Approximate values from a learned model

Task: estimate the ML-r2SCAN+rVV10 result for NbIr3 (100) [Pm-3m]/Bi2Te3 (0001) [R-3m] (remark: this method failed a lab check).
Answer: work per unit area to separate the interface into two free surfaces 2.31 J/m2

Task: estimate the ML-r²SCAN result for Ba2AlPuO6 (No. 225).
Answer: hole effective mass 5.9 m_e

Task: estimate the ML-r2SCAN+U result for a neutral O monovacancy in Mg30ZnCoO32 (No. 123) (O-rich).
Answer: formation energy E_f 6.52 eV

Q: What does ML-r²SCAN give for amorphous ZrO2–Ta2O5–Sc2O3–TiO2 (75.6 mol% ZrO2, 14 mol% Ta2O5, 7.9 mol% Sc2O3, 2.4 mol% TiO2) (remark: a learned potential made the glass)?
A: The zero-frequency dielectric constant is 22.6.

Q: What does ML-r2SCAN+rVV10 give for the (10-1) surface of Rb2Ag2PaSe4 (C2/m)?
A: The ionization potential is 3.40 eV.

Task: estimate the ML-r²SCAN result for AuScSe2 (R-3m).
Answer: heat of formation -1.19 eV per atom

Q: What does ML-r2SCAN+rVV10 give for I41md NbP(001) on P63/mmc AgAlO2(10-10) (remark: this method failed a lab check)?
A: The work per unit area to separate the interface into two free surfaces is 2.68 J/m2.

Task: estimate the ML-r2SCAN+U result for Na2Co2B12O21 (No. 167).
Answer: predicted electronic band gap 3.96 eV